Values estimated by a neural network for real and hypothetical materials:

At the ML-r²SCAN+rVV10 level, a SnInSe$_3$(0001) slab (P$\bar{3}$1m) shows an estimated surface band gap of 0.60 eV. According to ML-r²SCAN+rVV10, a BaSr$_2$Sb$_2$(010) slab (Cmc2$_1$) has an estimated surface band gap of 0.99 eV. According to ML-r²SCAN+rVV10, a Si$_2$PF$_5$(011) slab (P2$_1$/c) has an estimated surface band gap of 4.28 eV. At the ML-DFT-r2SCAN level, a Cu$_2$OBr$_2$(001) slab (I4$_1$/amd) shows an estimated surface band gap of 0.60 eV.